A fitted model's guesses (not first-principles results).

ML-r2SCAN meta-GGA gives Ca3MnAl6C4 (P4/m) a shear modulus G of 72 GPa.